Estimates from a network trained on simulations for materials that may not exist (not simulated directly)

formula; symmetry; method; magnitude of d_h [pC/N]
SnCd2Se3; Cc, No. 9; ML-r²SCAN+rVV10 and r²SCAN; 3.68
HfHg2F6; P-62m, No. 189; ML-r²SCAN; 0.31
SnSi3O8; P1, No. 1; ML-PBEsol+U; 3.80
Ga2Cs2TeSe3; P1, No. 1; ML-r²SCAN; 2.15
RhKGeS4; P21, No. 4; ML-r²SCAN; 2.92
HgAg2SiSeS3; Cm, No. 8; ML-r²SCAN; 1.39
CaSiTeO6; P312; ML-r²SCAN; 0.00
Gd5La3O12; I212121, No. 24; ML-r²SCAN and HSE06; 0.02
Fr2Be2Si2O7; Pnn2; ML-r²SCAN; 0.26
Zr3Cs9GeF24; P21, No. 4; ML-r²SCAN; 2.21
Fe3Nb2Ge2; R3m, No. 160; ML-r²SCAN; 0.37
Mo2Ni5O10; Cc, No. 9; ML-r²SCAN+U and PBEsol+U; 1.65
K2Sb2SeS3; P1; ML-r²SCAN+rVV10 and r²SCAN; 9.59
Bi6Mg4O12S; I-43m, No. 217; ML-r²SCAN; 0.22
Ag4ZnGe2Te7; P21; ML-r²SCAN; 0.66
Sn2BrF3; C2221; ML-r²SCAN; 0.00
CaSrSi8O18; P321, No. 150; ML-r²SCAN; 0.01
Ba3Sb2O6; Pmc21, No. 26; ML-r²SCAN; 2.48
Ra3Sb2P; P-62m, No. 189; ML-r²SCAN+rVV10 and r²SCAN; 0.06
ScAgSeS; P21; ML-r²SCAN; 1.51
SrGeOTe2; P212121, No. 19; ML-r²SCAN; 0.33
W3OsSe8; P-6m2; ML-r²SCAN+rVV10 and r²SCAN; 0.03
BiAgCa2S4; Fmm2, No. 42; ML-r²SCAN+rVV10 and r²SCAN; 22.87
YAgSe2; I-42d, No. 122; ML-r²SCAN+rVV10 and r²SCAN; 0.00